Values estimated by a neural network for possibly hypothetical materials (not first-principles results)

[ML-r2SCAN] YScZn2 (space group Fm-3m), (110) facet: work function = 3.67 eV
[ML-r2SCAN] La2RhPd4Al3 (space group P-4m2), (114) facet: work function = 3.74 eV
[ML-r2SCAN] Fe2B3 (space group Cmcm), (001) surface: work function = 4.86 eV
[ML-r2SCAN] Au5Ge2As3 (space group P2_1), (010) facet: work function = 4.86 eV
[ML-r2SCAN] Fe5CuP (space group P4/mmm), (113) facet: work function = 4.54 eV
[ML-r2SCAN] YAg2Zn2 (space group I4/mmm), (102) surface: work function = 3.82 eV
[ML-r2SCAN] Zr2Ge3 (space group C222_1), (100) facet: work function = 3.97 eV
[ML-r2SCAN] Sc2YGe3 (space group Cmcm), (103) surface: work function = 3.93 eV